Source of all values: a machine-learned model estimating the named method's output, not calculations or measurements. Some random noise has been added.

Entry for Al3Sc (111) deposited over Cl at 8.9 atoms per nm² on TiSi2 (111) (C54 type) (remark: not checked against measurements): surrogate DFT (r2SCAN) relaxed work of adhesion = about 0.18 J m⁻².
Property: separation energy per unit area (after relaxation, impurity kept on the side that minimizes the energy); system: an overlayer of Mg (0001) on ζ-Fe2N-structured Mo2C (111) with O at a coverage of 2/3 ML at the buried interface (remark: not checked against measurements); surrogate DFT (r2SCAN) value: about 1.59 J m⁻².
Next is the Sn (100)/B-terminated aluminium diboride-structured HfB2 (0001) interface with O impurities at 2.9e14 cm⁻² (remark: not checked against measurements), where surrogate DFT (r2SCAN) puts the interfacial work of separation at 1.0 J m⁻².
The table lists the surrogate r2SCAN+rVV10 relaxed adhesion energy (work per area to split the interface, minimized over which surface keeps the impurity) for an interface holding Mg at 12.5 atoms per nm² between Au (001) and rutile-structured IrO2 (110) (remark: this method has passed no lab check, and failed one on pairs that react) as 3.4 J m⁻².
Here the impurity-modified work of separation for ZrO2 (210) (polar orthorhombic hafnia type) covered first with H at an areal density of 3.4 nm^-2 and then with Pd (111) (remark: not checked against measurements) is given by surrogate DFT (r2SCAN) as 0.7 J m⁻².
In the surrogate DFT (r2SCAN) description of Co (0001) in contact with zircon-structured ScPO4 (100) across an interface containing F at an areal density of 10.5 nm^-2 (remark: not checked against measurements), the film-substrate work of separation (including relaxation, with the impurity remaining on the surface where it is more stable) is 0.0 J m⁻².
For Os (0001) on wurtzite-structured ZnO (10-10) with 1.2e15 atoms/cm² of C where the two meet (remark: not checked against measurements), the work of separation after relaxation expected from surrogate DFT (r2SCAN) is 1.3 J m⁻².
For the interfacial work of separation (both surfaces relaxed, impurity retained by the one that binds it more strongly) for Ir (111) in contact with rutile-structured OsO2 (110) across an interface containing 1.0e15 S atoms per square centimetre (remark: this method has passed no lab check, and failed one on pairs that react), the surrogate r2SCAN+rVV10 value is 1.4 J m⁻².
Checked the surrogate DFT (r2SCAN) relaxed separation work for Ni (111) in contact with rutile-structured RuO2 (110) across an interface containing S at 1/2 monolayer coverage (remark: not checked against measurements) and got about 0.5 J m⁻².
Our surrogate DFT (r2SCAN) estimate of the impurity-modified work of separation for the Ru (0001)/rock salt-structured NbC (001) stack with 0.86 ML of Cl between the layers (remark: not checked against measurements) is about 1.70 J m⁻².
System: the Ti (0001)/β-YF3-structured YF3 (001) interface after the addition of 8.0e14 atoms/cm² of C (remark: not checked against measurements); functional: surrogate DFT (r2SCAN); relaxed work of separation (cost per unit area of detaching the film, with the impurity on the more favourable face): about 1.7 J m⁻².
Using surrogate r2SCAN+rVV10, we find that the relaxed separation work for the Ag (001)/C40-structured TaSi2 (11-21) boundary decorated with 7.8 atoms/nm² of F (remark: this method has passed no lab check, and failed one on pairs that react) is 1.1 J m⁻².
